Rb₃Ag₂Cl₅ (No. 107) | ML-HSE06 | predicted band gap Eg 3.35 eV
BaMo₆O₁₈ (No. 183) | ML-HSE06 | predicted band gap Eg 0.04 eV
Mg₂MnBr₆·12H₂O (No. 148) | ML-HSE06 | predicted band gap Eg 5.03 eV
CsK₂NbBr₈ (No. 10) | ML-HSE06 | predicted band gap Eg 1.63 eV
Cs₈Sb₂S (No. 71) | ML-HSE06 | predicted band gap Eg 1.16 eV
Mg₃FeInN₄ (No. 1) | ML-HSE06 | predicted band gap Eg 2.18 eV
C₁₀H₁₆O₃ (No. 4) | ML-HSE06 | predicted band gap Eg 5.83 eV
TiH₈C₃N₁₀O₂ (No. 148) | ML-HSE06 | predicted band gap Eg 3.29 eV